Estimates for ideal, clean interfaces

1. orthorhombic Pd₃B (001) grown on cubic Cu₃NbSe₄ (110): surrogate r²SCAN+rVV10 (remark: this method failed a lab check: work of separation) ideal work of separation (W_sep) 1.32 J/m2
2. orthorhombic AuSn₄ (110) grown on rhombohedral Y₆WO₁₂ (011̄2): surrogate r²SCAN+rVV10 (remark: this method failed a lab check: work of separation) ideal work of separation (W_sep) 1.01 J/m2
3. hexagonal MgB₂ (101̄0) grown on trigonal Ag₂F (101̄0): surrogate r²SCAN+rVV10 ideal work of separation (W_sep) 2.95 J/m2
4. tetragonal W₂B (211) grown on tetragonal Mo₂B (211): surrogate r²SCAN+rVV10 ideal work of separation (W_sep) 6.04 J/m2
5. tetragonal TeO₂ (100) grown on monoclinic Y₂SiO₅ (111̄): surrogate r²SCAN+rVV10 ideal work of separation (W_sep) 1.07 J/m2
6. orthorhombic InGaN₂ (100) [wurtzite (11-20)] grown on cubic ZnSe (110): surrogate r²SCAN+rVV10 ideal work of separation (W_sep) 0.72 J/m2
7. cubic YbHg (111) grown on rhombohedral Fe₂O₃ (0001): surrogate r²SCAN+rVV10 (remark: this method failed a lab check: work of separation) ideal work of separation (W_sep) 3.17 J/m2
8. cubic ScAl₃ (110) grown on hcp Os (101̄1): surrogate r²SCAN+rVV10 ideal work of separation (W_sep) 4.39 J/m2
9. hexagonal Ti (0001) grown on cubic LaB₆ (111): surrogate r²SCAN+rVV10 ideal work of separation (W_sep) 4.07 J/m2
10. Sc (0001) on Ti-terminated Ti₃AlC₂ (0001): surrogate r²SCAN+rVV10 (remark: this method has passed no lab check, and failed one on pairs that react) separation work 3.11 J/m2
11. R-3m RbPrSe2(0001) on F-43m SiC(110): surrogate r²SCAN+rVV10 ideal work of separation (W_sep) 0.44 J/m2
12. Ba(110) on MoN(10−10) (δ-MoN structure): surrogate r²SCAN+rVV10 (remark: this method has passed no lab check, and failed one on pairs that react) separation work 1.86 J/m2
13. hexagonal Ru (0001) grown on orthorhombic CsO (011): surrogate r²SCAN+rVV10 (remark: this method failed a lab check: work of separation) ideal work of separation (W_sep) 0.61 J/m2
14. fcc Al (100) grown on L10 MnPt (101): surrogate r²SCAN+rVV10 ideal work of separation (W_sep) 3.45 J/m2
15. rock-salt GdSb (100) grown on rhombohedral BaGeF₆ (101̄0): surrogate r²SCAN+rVV10 (remark: this method failed a lab check: work of separation) ideal work of separation (W_sep) 0.66 J/m2
16. monoclinic TiS₃ (001) grown on rhombohedral GaF₃ (0001): surrogate r²SCAN+rVV10 ideal work of separation (W_sep) 0.19 J/m2
17. Ir (001) on HfC (110): surrogate r²SCAN+rVV10 (remark: this method has passed no lab check, and failed one on pairs that react) separation work 5.51 J/m2
18. tetragonal CuGaS₂ (110) grown on rhombohedral RbTmO₂ (101̄4): surrogate r²SCAN+rVV10 ideal work of separation (W_sep) 0.76 J/m2
19. orthorhombic Cu₃Sn (021) grown on trigonal SiTe₂ (0001): surrogate r²SCAN+rVV10 ideal work of separation (W_sep) 0.91 J/m2
20. tetragonal HfH₂ (101) grown on hexagonal ZnO (101̄0): surrogate r²SCAN+rVV10 (remark: this method failed a lab check: work of separation) ideal work of separation (W_sep) 2.07 J/m2
21. P63/mmc NiSb(10-11) on Fm-3m Li2Te(110): surrogate r²SCAN+rVV10 (remark: this method failed a lab check: work of separation) ideal work of separation (W_sep) 0.85 J/m2
22. rhombohedral Bi₂Te₂Se (0001) grown on trigonal Er₂O₂Se (011̄1): surrogate r²SCAN+rVV10 ideal work of separation (W_sep) 0.29 J/m2
23. Mo (110) on TaSi₂ (112̄1): surrogate r²SCAN+rVV10 (remark: this method has passed no lab check, and failed one on pairs that react) separation work 4.42 J/m2
24. L12 CuAu₃ (110) grown on cubic CoAl₂O₄ (110): surrogate r²SCAN+rVV10 (remark: this method failed a lab check: work of separation) ideal work of separation (W_sep) 1.53 J/m2